Estimated by a model fitted to DFT

formula & functional & remark & work of separation [J/m²] \\
\hline
Pm-3n Nb3Ge(100) on P42/mnm SnO2(110) & ML-r2SCAN+rVV10 & this method failed a lab check: work of separation & 2.8 \\
InTe(111)/ZrB2(10-11) & ML-r2SCAN+rVV10 & - & 1.4 \\
PbSb2O6(10-11)/triclinic HfZrO4(101) [baddeleyite (-101)] & ML-r2SCAN+rVV10 & - & 2 \\
Bi3Se4(0001)/MgAu(100) & ML-r2SCAN+rVV10 & - & 2 \\